Machine-learning estimates, not calculations

surrogate r2SCAN+rVV10 run on BeTe(110)/LuVO4(100) interface finished: work of separation = 0.5 J/m2
surrogate r2SCAN+rVV10 run on P-3m1 TiSe2(0001) on Pm-3m YAg(111) finished: work of separation = 2 J/m2
surrogate r2SCAN+rVV10 run on VH2(110)/hexagonal CdS(10-10) interface (remark: this method failed a lab check: work of separation) finished: work of separation = 1.2 J/m2
surrogate r2SCAN+rVV10 run on CoGa3(111)/Cs2HgO2(101) interface (remark: this method failed a lab check: work of separation) finished: work of separation = 1 J/m2
surrogate r2SCAN+rVV10 run on NiSi(111)/hexagonal Co(10-10) interface finished: work of separation = 4.2 J/m2
surrogate r2SCAN+rVV10 run on CoSi2(110)/PrH2(110) interface finished: work of separation = 2.7 J/m2
surrogate r2SCAN+rVV10 run on ScPt3(110)/SrHg(111) interface finished: work of separation = 2.9 J/m2
surrogate r2SCAN+rVV10 run on FePt(001)/Mo2B(211) interface finished: work of separation = 5.1 J/m2
surrogate r2SCAN+rVV10 run on Ta5N6(0001)/NdAlO3(0001) interface (remark: this method failed a lab check: work of separation) finished: work of separation = 2.5 J/m2
surrogate r2SCAN+rVV10 run on PbBrF(001)/TlBiS2(0001) interface finished: work of separation = 0.2 J/m2
surrogate r2SCAN+rVV10 run on Cs2PbCl6(110)/CsS(101) interface finished: work of separation = 0.4 J/m2
surrogate r2SCAN+rVV10 run on Sr(001) on NiGe(111) (MnP structure) (remark: this method has passed no lab check, and failed one on pairs that react) finished: work of separation = 1.8 J/m2
surrogate r2SCAN+rVV10 run on hexagonal ZnS(10-10) [4H polytype]/c-BN(110) interface finished: work of separation = 0.5 J/m2
surrogate r2SCAN+rVV10 run on Li(110)/cubic CuI(111)B interface (remark: this method failed a lab check: work of separation) finished: work of separation = 1 J/m2
surrogate r2SCAN+rVV10 run on Hf(0001) on Bi2O3(010) (bismite structure) (remark: this method failed a lab check: a work of adhesion's change between two substrates) finished: work of separation = 2.8 J/m2
surrogate r2SCAN+rVV10 run on K2Se3(110)/Na2O(111) interface finished: work of separation = 0.3 J/m2
surrogate r2SCAN+rVV10 run on Fm-3m Ag(111) on Fm-3m Co(110) finished: work of separation = 2.7 J/m2
surrogate r2SCAN+rVV10 run on Mg(0001)/TmIn3(111) interface finished: work of separation = 1.5 J/m2
surrogate r2SCAN+rVV10 run on Im-3m W(100) on F-43m LiZnN(100) (remark: this method failed a lab check: work of separation) finished: work of separation = 3 J/m2
surrogate r2SCAN+rVV10 run on Cr(110)/BaZnF4(010) interface (remark: this method failed a lab check: work of separation) finished: work of separation = 0.8 J/m2
surrogate r2SCAN+rVV10 run on Pnma NiGe(101) on P42/mnm ZnF2(110) (remark: this method failed a lab check: work of separation) finished: work of separation = 0.5 J/m2
surrogate r2SCAN+rVV10 run on Cmcm SrSn(010) on P63/mmc MoSe2(0001) (remark: this method failed a lab check: work of separation) finished: work of separation = 0.7 J/m2
surrogate r2SCAN+rVV10 run on Rh2S3(001)/Mg2Sn(110) interface finished: work of separation = 1.8 J/m2
surrogate r2SCAN+rVV10 run on Pm-3m SrTl(110) on I4/mmm Sr4P2O(001) (remark: this method failed a lab check: work of separation) finished: work of separation = 0.7 J/m2